Estimates, from a fitted model

For each compound: ML-estimated bandgap [eV]; ML-estimated Debye temperature [K]; ML-estimated thermal conductivity [W/(m K)]; ML-estimated formation enthalpy [eV/atom]
WS0.3Se1.7 1.71, 240, 23.5, -0.67
zinc indium gallium sulfide ZnInGaS4 3.22, 290, 3.24, -0.9
Mg(CO)2 4.35, 570, 6.4, -1.5
AgCu0.48Hg0.52SI 1.62, 130, 0.354, -0.26
Pb0.4Mg0.03Zn0.27Sr0.3MoO4 3.16, 300, 1.42, -2.1
In8S7.78Te7.22 1.28, 200, 0.96, -0.48
tetragonal Na2.9Cs0.1MoClO4 [No. 129] 4.65, 300, 1.78, -2.1
CsSn0.8Ge0.2Br3 1.88, 140, 0.430, -1.4
Pb2MnWO6 2.21, 290, 1.50, -1.8
NiS0.96Te0.04 0.23, 380, 10.0, -0.50
cesium gadolinium cobalt sulfide CsGdCoS3 1.91, 200, 1.06, -1.6
rhombohedral lutetium iridium sulfide Lu6IrS12 [No. 148] 1.78, 250, 2.04, -1.9
EuCoO3 [Pnma] 1.27, 440, 5.7, -2.4
Ga0.7In0.3As0.28Sb0.72 0.51, 260, 4.57, -0.23
Mo0.06Ru0.94C4O4 2.90, 250, 6.0, -0.69
KTe4Cu3Ti 1.29, 170, 1.30, -0.57